Machine-learning estimates, not calculations

Compound & Symmetry & Case & Functional & Migration barrier [eV] \\
\hline
ZnS & F-43m & Nb migration by the vacancy mechanism, zinc-blende, on Zn's site, paired with a vacancy of Zn, charge -2 & estimated HSE06 & 1.6 \\
InP (indium phosphide) & F-43m & C–vacancy pair moving on the P sublattice, zinc-blende, neutral & ML-estimated HSE06 & 2.31 \\
SiC (silicon carbide) & F-43m & Re–vacancy pair moving on the Si sublattice, 3C, neutral & ML-r²SCAN & 4.42 \\
ZnSe & F-43m & Y migration by the interstitial mechanism, zinc-blende, charge +3 & estimated HSE06 & 1.37 \\
TiO2 (titanium dioxide) & P42/mnm & H interstitial migration, rutile, -1 charge state & ML-r²SCAN & 0.85 \\
C (carbon) & Fd-3m & Zr interstitial migration, diamond-cubic, +1 charge state & ML-r²SCAN & 2.93 \\
ZnTe (zinc telluride) & F-43m & Hf interstitial migration, zinc-blende, +1 charge state & surrogate r²SCAN & 1.61 \\
Cu2O & Pn-3m & Sb migration by the interstitial mechanism, cuprite, charge +1 & estimated r²SCAN & 0.58 \\
BeO (beryllium oxide) & P63mc & As interstitial migration, wurtzite, -1 charge state & ML-estimated r²SCAN & 1.27 \\
Ga2O3 (gallium oxide) & C2/m & Cr interstitial migration, β-phase, neutral & ML-predicted r²SCAN & 0.61 \\
La2O3 (lanthanum oxide) & P-3m1 & Se–vacancy pair moving on the O sublattice, hexagonal, -2 charge state & ML-predicted r²SCAN & 3.02 \\
In2O3 (indium oxide) & Ia-3 & Cd interstitial migration, bixbyite, +2 charge state & ML-r²SCAN & 0.76 \\